Estimates, from a fitted model

Each compound, then its ML-estimated ΔH_f [eV/atom]
CaU3O10: -3.29
Pa3Lu3P2O17: -3.63
Np3Te6As5: -0.74
ThC3Cl8: -1.01
CuPuO3: -2.40
SrThO3: -3.67
Pt2Th: -1.21
Pm-3m RuNp: -0.27
Th0.6Zr0.4P0.98: -1.65
AgThO3: -2.54
ThSiS4: -1.56
W2U3Y2N12: -1.27
CaO4U: -3.44
SrPuO3: -3.45
PaCo5: -0.19
Ni9ULa2: -0.30